Task: estimate the ML-r2SCAN+rVV10 result for ordered In0.25Ga1.75Ni2Se5 (C2/c).
Answer: ΔE_f -0.50 eV atom⁻¹

Task: estimate the ML-r2SCAN meta-GGA result for TaRuPdAl (Pmmm).
Answer: ΔE_f -0.55 eV atom⁻¹

Task: estimate the ML-r2SCAN meta-GGA result for Ni2Pt8Si (C2/m).
Answer: ΔE_f -0.21 eV atom⁻¹

Q: What does ML-DFT (PBEsol) give for K3Sr3GaH18Ir2 (F-43m)?
A: The ΔE_f is -0.47 eV atom⁻¹.

Task: estimate the ML-r2SCAN meta-GGA result for Rh3Pt4Ga10Si4 (P2_1/c).
Answer: ΔE_f -0.58 eV atom⁻¹

Task: estimate the ML-r2SCAN+rVV10 result for C4H5ErN2O7Mo (P21/c).
Answer: ΔE_f -1.28 eV atom⁻¹

Q: What does ML-r2SCAN meta-GGA give for La2GeMoO8 (I-4)?
A: The ΔE_f is -2.88 eV atom⁻¹.

Q: What does ML-r2SCAN meta-GGA give for Ni3ZrN4 (R-3m)?
A: The ΔE_f is -0.27 eV atom⁻¹.